Learned estimates of DFT results for known or invented materials (not first-principles results):

Crystal & Symmetry & Case & Theory & Remark & Result \\
\hline
I4/mmm In(101) on Pm-3m TmTl(110), fit 2 & - & - & ML-r²SCAN+rVV10 & this method failed a lab check & work of separation 1.5 J/m² \\
monoclinic AgInTeSe & C2, no. 5 & selenium vacancy & ML-r²SCAN+rVV10 with HSE06 band edges & further charges may be stable & transition level above valence band (0/-1) 0.9 eV \\
Ni13O2 & P-1 & (001) surface & ML-RPBE & - & adsorption energy of OH by RPBE 0.3 eV \\
orthorhombic LaPdAu & Pmm2, no. 25 & - & ML-r²SCAN, quasi-harmonic to first order & - & mean linear thermal expansion at 300 K by r2SCAN 13 10⁻⁶/K \\
LaZn$_{5}$/ZnO (0001) & - & - & ML-r²SCAN with HSE06 band edges & this method failed a lab check & electron barrier -0.8 eV \\
AuInGa$_2$N$_4$ & P2$_1$/c & - & ML-hybrid DFT (HSE06) & - & estimated band gap 1.3 eV \\
tetragonal VFeNiPtO$_{7}$ & I4/m, no. 87 & - & ML-DFT (r2SCAN) & without LO-TO splitting & highest zone-center phonon 776 cm⁻¹ \\
tetragonal AuMn$_{2}$AsTe$_{4}$ & I-42m, no. 121 & (102) surface plane & ML-r²SCAN+rVV10 & - & surface energy 0.4 J/m² \\
orthorhombic P$_{2}$O$_{5}$ & Cmmm, no. 65 & phosphorus vacancy & ML-r²SCAN with HSE06 band edges & further charges may be stable & transition level above valence band (0/-1) 2.4 eV \\
graphite contact to single-layer ZrS$_{3}$ & - & - & ML-r²SCAN+rVV10 with HSE06 band edges & this method failed a lab check & electron barrier 0.2 eV \\
cubic Tl$_{3}$AlN$_{4}$ & P-43m, no. 215 & - & ML-GW (G0W0@r²SCAN) & - & estimated band gap 0.3 eV \\
trigonal CdIn$_{2}$Sb$_{2}$Te & P3m1, no. 156 & - & ML-r²SCAN+rVV10 & - & formation energy -0.3 eV per atom \\
monoclinic PrZrCl$_{7}$ & P2$_{1}$/c, no. 14 & - & ML-r²SCAN+rVV10 & 4f levels left out & estimated band gap 3.8 eV \\
monoclinic C$_{10}$H$_{12}$BrNO$_{3}$ & P2$_{1}$, no. 4 & - & ML-DFT (r2SCAN) & - & electronic permittivity 2.7 \\
NiTe & P42/mmc & (114) surface & ML-r²SCAN+rVV10 & - & surface energy 0.4 J/m² \\
monoclinic Ca$_{2}$(CN$_{2}$)I$_{2}$ & C2/m, no. 12 & - & ML-r²SCANh & - & estimated band gap 4.9 eV \\
rhombohedral NaBeP & R3m, no. 160 & - & an ML model of an optimally tuned hybrid & - & estimated band gap 2.5 eV \\
monoclinic Ga$_{4}$UO$_{8}$ & C2/m, no. 12 & - & ML-DFT (r2SCAN) & - & electron effective mass 11 electron masses \\
monoclinic Yb$_{4}$YCo$_{3}$Te$_{4}$O$_{24}$ & C2, no. 5 & - & ML-r²SCAN+U & without LO-TO splitting & highest zone-center phonon 767 cm⁻¹ \\
orthorhombic SrTa$_{2}$O$_{6}$ & Pnma, no. 62 & diffusion of interstitial strontium, ion charge: 2, path: the easiest & ML-HSE06 on a learned potential's paths & - & migration barrier 3.7 eV \\
crystalline NbIr on amorphous ZrO2 with 7 O/nm² between them & - & - & ML-DFT (r2SCAN) & a learned potential made the glass; this method failed a lab check & effective work function 4.4 eV \\
orthorhombic GaAlO$_{3}$ & Pna2$_{1}$, no. 33 & nitrogen at the oxygen position & ML-r²SCAN with HSE06 band edges & further charges may be stable & transition level above valence band (0/-1) 2.0 eV \\
Ru$_{3}$Si on top of HfO$_{2}$ & - & - & ML-DFT (r2SCAN) & a learned potential made the glass; this method failed a lab check & effective work function 4.3 eV \\
monoclinic BaYCrS$_{4}$ & P2$_{1}$/m, no. 11 & - & ML-hybrid DFT (HSE06) & - & estimated band gap 1.8 eV \\